Estimates, from a fitted model

Columns: ML-estimated highest zone-centre phonon frequency [meV]; ML-estimated volume per atom [Å³]
RbV3O3: 72.7, 12.90
RbGd(MoO$_4$)$_2$ (#60): 117, 16.32
NbCoSb: 31.3, 17.30
Ta$_2$InC: 78.8, 15.39
Zn3SO6: 149, 12.15
NdO0.94S0.06F: 63.1, 15.02
Ba$_2$MnCa$_{0.08}$Pb$_{0.92}$O$_6$: 81.7, 14.03
Sb0.97As0.03: 19.6, 30.1
Ga$_{1.5}$In$_{0.5}$S$_3$: 50.8, 22.4
TaF4: 76.9, 12.97
Ti$_{0.4}$Ta$_{3.6}$C$_{2.68}$: 87.0, 12.34
K$_4$CuH$_8$F$_{14}$: 231, 12.45
F9RuO7Cl2 (Pnma): 162, 14.50
MgO$_3$Pt: 81.4, 10.38
AgCsI2: 14.9, 41.3
MgSi$_4$N$_6$: 135, 10.68
Zr$_3$Si$_2$N$_2$ (#139): 68.0, 14.37
O$_{0.06}$S$_{0.94}$: 95.6, 25.4
GdAl$_3$(HoO$_3$)$_4$: 97.4, 11.73
Fe(ClO3)3 (P63): 145, 14.65
RuVO$_4$: 99.7, 10.89
Pd$_{0.98}$Mn$_{0.02}$MoO$_4$: 111, 13.77
CsI0.9Br0.1: 9.05, 47.1
monoclinic Cl3O9Tb (P2_1/c): 139, 14.72
RbNbSi$_3$O$_9$: 143, 14.65
Rb$_2$ReTc$_3$Cl$_{18}$: 52.2, 26.4
Mn(NF$_3$)$_2$Cl$_2$ (#35): 150, 16.52
NbPdZr$_4$: 28.6, 20.7
YbTi$_2$Ge$_2$: 38.3, 18.69
NiB$_{14}$C$_2$: 165, 7.45
CaGd2NiO5: 92.7, 12.77
Sr(CoS$_2$)$_2$: 51.6, 19.04